Formula, Functional, Remark, Result
amorphous Ge24As29Te47, ML-r²SCAN+rVV10, a learned potential made the glass, density ρ 5.22 g/cm^3
Ba0.5Sr0.5ZrO3/Sr0.5Pb0.5HfO3 heterostructure on a (001) BaZr0.75Ti0.25O3 substrate, an ML model of a dielectric-dependent hybrid+SOC, this method failed a lab check, CBO (Sr0.5Pb0.5HfO3 relative to Ba0.5Sr0.5ZrO3) -0.12 eV